Approximate values from a learned model.

ML-r²SCAN+rVV10 gives a Sn (100)/YF3 (111) stack (remark: this method failed a lab check) a work of separation (WoS) of 0.35 J/m2. ML-r²SCAN+rVV10 gives a CuAu (101)/TiSi (110) stack (remark: this method failed a lab check) a work of separation (WoS) of 2.55 J/m2. ML-r²SCAN+rVV10 gives Co(0001) on Mo2B(101) (CuAl2 structure) (remark: this method failed a lab check) a work of separation (WoS) of 4.59 J/m2. ML-r²SCAN+rVV10 predicts that a Pb (001)/KTaO3 (110) stack (remark: this method failed a lab check) has a work of separation (WoS) of 0.37 J/m2. ML-r²SCAN+rVV10 gives a CuPd (110)/Mo2C (101) stack (remark: this method failed a lab check) a work of separation (WoS) of 3.56 J/m2. ML-r²SCAN+rVV10 predicts that a Mo (110)/Ta2O5 (110) stack (remark: this method failed a lab check) has a work of separation (WoS) of 1.70 J/m2. ML-r²SCAN+rVV10 predicts that NiAl(110) on LiCl(001) (rock salt structure) (remark: this method failed a lab check) has a work of separation (WoS) of 0.25 J/m2. ML-r²SCAN+rVV10 predicts that a Na (110)/TiO2-terminated SrTiO3 (001) stack (remark: this method failed a lab check) has a work of separation (WoS) of 1.30 J/m2. ML-r²SCAN+rVV10 gives a Ca (111)/rutile-structured GeO2 (101) stack (remark: this method failed a lab check) a work of separation (WoS) of 3.64 J/m2. ML-r²SCAN+rVV10 predicts that a Pd (111)/NaTaO3 (001) stack (remark: this method failed a lab check) has a work of separation (WoS) of 0.98 J/m2. ML-r²SCAN+rVV10 predicts that CoAl(110) on BaO-ended BaSnO3(001) (cubic perovskite structure) (remark: this method failed a lab check) has a work of separation (WoS) of 0.79 J/m2. ML-r²SCAN+rVV10 predicts that an Au (001)/KCl (110) stack (remark: this method failed a lab check) has a work of separation (WoS) of 0.45 J/m2.